Estimates, from a fitted model

For each compound: ML-estimated lattice part of the thermal conductivity [W m⁻¹ K⁻¹]; ML-estimated hardness [gigapascals]; ML-estimated compression modulus [GPa]; ML-estimated enthalpy of formation [eV/atom]
Co5Ge3 is 3.14 6.7 183 -0.20
ScPdAu is 4.17 2.75 133 -0.9
SrSi2Pt2 is 4.60 6.6 129 -0.9
CoCuSb6 is 2.59 3.93 75 -0.07
FeCoAs6 is 8.4 7.6 119 -0.22
Ta0.162Zr0.648CoSb is 3.79 8.2 134 -0.61
Cd2EuCePb2 is 1.33 1.55 45.7 -0.53
Te0.7Se0.3 is 1.27 0.88 19.3 -0.03
AsAg3Se4 (space group P-43m) is 0.283 1.08 41.8 -0.11
Mg0.35Sn0.35Bi0.075Sb0.225Te is 0.61 0.91 34.3 -0.50
Rb3Ge4Ir is 0.75 2.25 24.1 -0.30
AlGaBi2 is 8.8 2.14 49.2 -0.04
CuSbTe2 (copper antimony ditelluride) is 1.38 1.42 37.7 -0.13
BaBe2As2 is 5.7 4.62 62 -0.74
Co4Ge5 (space group C2/m) is 3.55 7.2 154 -0.18
EuGe2As2 is 2.90 4.23 49.3 -0.60